Estimated by a model fitted to DFT

With ML-HSE06, we obtain for the Ta-on-Zn substitution and interstitial Zn side by side in wurtzite ZnO a binding energy in the neutral charge state of 0.11 eV.
With estimated HSE06, we obtain for a single C atom replacing Ge as a nearest neighbour of one N atom in place of a host Si atom in SiGe, ordered as zinc blende (the real alloy is random) an energy lowering upon pairing, C_Ge(0) + N_Si(0) → C_Ge–N_Si(0) of 0.31 eV.
With estimated HSE06, we obtain for the nearest-neighbour configuration of the Mg-on-Sn substitution and I substituting for O in litharge-type SnO a binding energy of the neutral pair of 0.71 eV.
With ML-estimated HSE06, we obtain for the Ba-on-Al substitution paired with interstitial Be at nearest-neighbour distance in rhombohedral LaAlO3 in R-3c a fixed-charge binding energy (q = +2) of 0.44 eV.
With ML-estimated HSE06, we obtain for iron in place of one gallium atom paired with phosphorus substituting for oxygen in beta-Ga2O3 a binding energy (positive if they attract) (Fe_Ga(0) + P_O(-1) → Fe_Ga–P_O(-1)) of 0.13 eV.
Calculations on Sb occupying one Ga site immediately neighbouring the Be interstitial in InGaZnO4 in P2/m (an ordered alloy) with ML-HSE06 yield a binding energy in the neutral charge state of -0.68 eV.
Calculations on a complex of Be on the Ge site and a N_Ge substitution in germanium with ML-estimated HSE06 yield a binding energy (positive if they attract) (Be_Ge(-2) + N_Ge(+1) → Be_Ge–N_Ge(-1)) of 1.03 eV.
Calculations on an Al atom occupying a Zr site paired with a vacancy on the Zr site in monoclinic ZrO2 in P21/c with estimated HSE06 yield a reaction energy gain for Al_Zr(-1) + v_Zr(-2) → Al_Zr–v_Zr(-3) of 0.7 eV.
Calculations on a single La atom replacing Hf and the B_Hf substitutional defect side by side in HfZrO4 in Pc (an ordered alloy) with estimated HSE06 yield a binding energy for E_F pinned at the host's own trapped hole's level of 1.14 eV.
With ML-HSE06, we obtain for a nearest-neighbor pair of an extra, interstitial lithium atom and aluminum replacing a boron atom in cubic BAs in F-43m a binding energy (positive if they attract) (Al_B(0) + Li_i(+1) → Al_B–Li_i(+1)) of 0.15 eV.
Calculations on the Zn_Ga-Na_i complex in zinc-blende GaAs with ML-predicted HSE06 yield a charge-neutral pair binding energy of 1.75 eV.
With ML-estimated HSE06, we obtain for the In_Si-O_C pair in 4H-SiC an energy released by the reaction In_Si(-1) + O_C(+2) → In_Si–O_C(+1) of 2.05 eV.
Calculations on Sc on Ti's site next to interstitial N in anatase TiO2 with ML-HSE06 yield a binding energy (attraction positive) for Sc_Ti(-1) + N_i(-1) → Sc_Ti–N_i(-2) of 0.05 eV.
Calculations on a complex of the vanadium interstitial and a N monovacancy in alpha-gallium nitride with ML-HSE06 hybrid DFT yield a binding energy of the complex (isolated defects minus complex) for (V_{N}-vanadiumᵢ)¹⁺ formed from V_{N}¹⁺ + vanadiumᵢ⁰ of 2.1 eV.
Calculations on a nearest-neighbor pair of a H interstitial and Ni on the Mg site in rock-salt MgO with ML-HSE06 yield a binding energy, neutral complex from neutral partners of 1.76 eV.
With ML-estimated HSE06, we obtain for substitutional tantalum on the boron sublattice beside oxygen on the nitrogen site in h-BN in P63/mmc an energy gain upon O_N(0) + Ta_B(0) → O_N–Ta_B(0) of 2.81 eV.